Bi (Fm-3m, cubic), isolated S solute atom | ML-DFT (r2SCAN) | solution energy referenced to the solute's elemental chemical potential: 0.24 eV